This document contains no calculations or measurements, only machine-learned estimates of what each named method would give. Some random noise has been added.

Checked the ML-predicted HSE06 pair binding strength (energy by which the neutral pair lies below its separate neutral constituents) for the first-neighbour pair formed by the O_Ge substitutional defect and Mg on the Si sublattice in SiGe (F-43m) and got about 2.8 eV.
Based on ML-predicted HSE06, the pair stabilization energy (energy saved by combining two neutral defects into a neutral complex) for a complex of substitutional Mg on the Ge site and a single Ca atom replacing Si at nearest-neighbour separation in SiGe, ordered as zinc blende (the real alloy is random) is estimated at about 2.4 eV.
This section concerns the vacancy-centred BiV cluster in Ge (Fd-3m) with interstitial Ag attached (remark: all defects neutral), whose incremental interstitial binding energy in ML-predicted HSE06 is about 2.5 eV.
This section concerns one Au atom in place of a host Ge atom with the Hf-on-Ge substitution as its nearest neighbour in SiGe, ordered as zinc blende (the real alloy is random), whose pairing energy (isolated neutral defects minus neutral pair, positive if bound) in ML-predicted HSE06 is 0.38 eV.
For the neutral-pair binding energy (positive when the pair is more stable than its separate neutral parts) of a pair of adjacent defects in SiGe (F-43m) comprising the C_Ge substitutional defect and S occupying one Ge site, ML-predicted HSE06 yields 0.42 eV.
